Rough figures, taken from calculations and perturbed at random

| Crystal | Space group | Case | Method | Remark | Result |
|---|---|---|---|---|---|
| hexagonal gallium nitride | - | germanium–vacancy complex (Ge_Ga–V_Ga) | approximate HSE | - | charge-state transition level (+/0) referenced to the VBM 1.7 eV |
| rhombohedral lanthanum aluminate | - | magnesium–strontium complex (Mg_Al–Sr_La) | approximate HSE | the host may rearrange around Mg_Al–Sr_La(+1) | charge-state transition level (+/0) referenced to the VBM 0.01 eV |
| h-BN | P63/mmc | B on N's site next to C on N's site | approximate HSE | - | charge-state transition level (+/0) referenced to the VBM 1.72 eV |
| diamond cubic silicon | - | sulfur–selenium complex (S_Si–Se_Si) | approximate HSE | - | charge-state transition level (+/0) referenced to the VBM 1.01 eV |
| wurtzite aluminum nitride | P6_3mc | germanium–hafnium complex (Ge_Al–Hf_Al) | approximate HSE | - | charge-state transition level (-/2-) referenced to the VBM 5.53 eV |